The following values are all machine-learning estimates of the named functional's results, rather than calculations or measurements. Some random noise has been added.

Within the ML-r²SCAN approximation, the interfacial segregation energy (energy at the preferred interface site, taking the semiconductor interior as zero) for a single S interstitial at the silicon(110) face beneath a layer of gallium (remark: an idealized interface) takes the value about -4.18 eV.
Using ML-r²SCAN+rVV10, we find that the separation energy per unit area (after relaxation, impurity kept on the side that minimizes the energy) for titanium disilicide (111) (C49 structure) coated with silver(111), with S at 0.64 monolayer coverage at the boundary (remark: this method has passed no lab check, and failed one on pairs that react) is about 0.8 J/m2.
We consider zinc(0001)/lithium oxide (110) (antifluorite type) with 0.20 ML of N between film and substrate (remark: this method failed a lab check: a work of adhesion's change between two substrates), for which the ML-r²SCAN+rVV10 relaxed work of separation (cost per unit area of detaching the film, with the impurity on the more favourable face) is about 1.21 J/m2.
ML-r²SCAN predicts the segregation energy (negative when the best interface site is more stable than a site inside the semiconductor) for an extra Ru atom between lattice sites at the interface between niobium monoxide (relaxed from COD 1010410) and silicon(111) (remark: an idealized interface) to be -0.87 eV.
Based on ML-HSE06, the binding energy (positive if they attract) (between neutral defects) for Te on O's site next to interstitial Pd in α-Al2O3 (R-3c) is estimated at 1.06 eV.
In this work, the Eb (neutral pair from neutral constituents, positive means attraction) for nitrogen-site sulfur adjacent to an aluminum interstitial defect in wurtzite GaN (P6_3mc) at the ML-HSE06 level is about 0.1 eV.
Question: For an overlayer of titanium aluminide (101) on tantalum monoboride (111) (CrB type) with 9.2 atoms of P per square nanometre at the buried interface (remark: this method has passed no lab check, and failed one on pairs that react), what is the relaxed interfacial work of separation in ML-r²SCAN+rVV10? Answer: 2.4 J/m2.
Estimated binding energy (positive if they attract) (between neutral defects) for a vacancy of O next to interstitial H in cubic Sc2O3 (Ia-3) (ML-HSE06): 2.9 eV.
